Properties predicted by machine learning for materials that may not exist (not simulated directly):

monoclinic CuSnW<sub>2</sub>O<sub>8</sub> (space group C2/c) was studied in ML-r²SCAN shifted to the HSE06 gap, where its direct optical absorption coefficient α at λ = 589 nm equals 7.7 per μm.
Within ML-r²SCAN+rVV10 shifted to the HSE06 gap, orthorhombic CsKPtS<sub>2</sub> (space group Imm2) is found to have a direct optical absorption coefficient α at λ = 589 nm of 0.0 per μm.
Within ML-r²SCAN+rVV10 shifted to the HSE06 gap, orthorhombic ThTeO (space group Pnma) is found to have a direct optical absorption coefficient α at λ = 589 nm of 2.6 per μm.
Within ML-r²SCAN+U shifted to the HSE06 gap, monoclinic CrSbO<sub>5</sub> (space group C2/c) is found to have a direct optical absorption coefficient α at λ = 589 nm of 0.0 per μm.
hexagonal Cs<sub>3</sub>OCl (space group P6<sub>3</sub>/mmc) was studied in ML-r²SCAN+rVV10 shifted to the HSE06 gap, where its direct optical absorption coefficient α at λ = 589 nm equals 0.0 per μm.
Within ML-r²SCAN shifted to the HSE06 gap, tetragonal Ca<sub>2</sub>Ag<sub>2</sub>TeSF<sub>2</sub> (space group P4mm) is found to have a direct optical absorption coefficient α at λ = 589 nm of 0.9 per μm.
Zr6VBr11 (space group R3) was studied in ML-r²SCAN+rVV10 shifted to the HSE06 gap, where its direct optical absorption coefficient α at λ = 589 nm equals 9.6 per μm.
monoclinic Hf<sub>3</sub>H<sub>12</sub>Ir<sub>4</sub>C<sub>3</sub>O<sub>8</sub> (space group P2<sub>1</sub>/c) was studied in ML-r²SCAN+rVV10 shifted to the HSE06 gap, where its direct optical absorption coefficient α at λ = 589 nm equals 0.1 per μm.
orthorhombic LiScGaSe<sub>3</sub> (space group Cmcm) was studied in ML-r²SCAN+rVV10 shifted to the HSE06 gap, where its direct optical absorption coefficient α at λ = 589 nm equals 1.3 per μm.
tetragonal Zr<sub>3</sub>Pb<sub>3</sub>Br<sub>14</sub>F<sub>2</sub> (space group P4/ncc) was studied in ML-r²SCAN+rVV10 shifted to the HSE06 gap, where its direct optical absorption coefficient α at λ = 589 nm equals 0.0 per μm.
triclinic Sm14H24AuKAs2O6Cr2 (space group P-1) was studied in ML-r²SCAN+rVV10 shifted to the HSE06 gap, where its direct optical absorption coefficient α at λ = 589 nm equals 7.6 per μm.
Cr7Ag3Se6O6 (space group P21/m) was studied in ML-r²SCAN+U shifted to the HSE06 gap, where its direct optical absorption coefficient α at λ = 589 nm equals 9.8 per μm.
monoclinic K<sub>2</sub>TlInO<sub>4</sub> (space group P2/m) was studied in ML-r²SCAN shifted to the HSE06 gap, where its direct optical absorption coefficient α at λ = 589 nm equals 0.0 per μm.
AcGdZn2O5 (space group P-1) was studied in ML-r²SCAN shifted to the HSE06 gap, where its direct optical absorption coefficient α at λ = 589 nm equals 0.0 per μm.
Within ML-r²SCAN+rVV10 shifted to the HSE06 gap, rhombohedral TlClBr<sub>2</sub> (space group R-3m) is found to have a direct optical absorption coefficient α at λ = 589 nm of 0.0 per μm.
Within ML-r²SCAN shifted to the HSE06 gap, monoclinic LiMg<sub>2</sub>PaO<sub>6</sub> (space group P2<sub>1</sub>/c) is found to have a direct optical absorption coefficient α at λ = 589 nm of 0.0 per μm.
monoclinic NaPbYBr<sub>6</sub> (space group C2/c) was studied in ML-r²SCAN shifted to the HSE06 gap + SOC, where its direct optical absorption coefficient α at λ = 589 nm equals 0.0 per μm.
Within ML-r²SCAN+rVV10 shifted to the HSE06 gap, orthorhombic Ca<sub>5</sub>Si<sub>2</sub>Te<sub>2</sub> (space group Cmce) is found to have a direct optical absorption coefficient α at λ = 589 nm of 12.0 per μm.
Within ML-r²SCAN+U shifted to the HSE06 gap, Na6Zn3Mo4Se2O18 (space group Cmmm) is found to have a direct optical absorption coefficient α at λ = 589 nm of 0.0 per μm.
triclinic Yb<sub>2</sub>Mn(SO<sub>4</sub>)<sub>2</sub>(SeO<sub>3</sub>)<sub>2</sub> (space group P-1) was studied in ML-r²SCAN+U shifted to the HSE06 gap, where its direct optical absorption coefficient α at λ = 589 nm equals 0.0 per μm.
Within ML-r²SCAN+rVV10 shifted to the HSE06 gap, CsNdCdSe3 (space group Cmcm) is found to have a direct optical absorption coefficient α at λ = 589 nm of 0.0 per μm.
orthorhombic Dy4AlSbS9 (space group Aea2) was studied in ML-r²SCAN shifted to the HSE06 gap, where its direct optical absorption coefficient α at λ = 589 nm equals 0.0 per μm.
Within ML-r²SCAN+rVV10 shifted to the HSE06 gap, triclinic K8RbLi2Tl2Cl17 (space group P1) is found to have a direct optical absorption coefficient α at λ = 589 nm of 0.0 per μm.
Within ML-r²SCAN shifted to the HSE06 gap, monoclinic PbGe<sub>4</sub>O<sub>9</sub> (space group C2) is found to have a direct optical absorption coefficient α at λ = 589 nm of 0.0 per μm.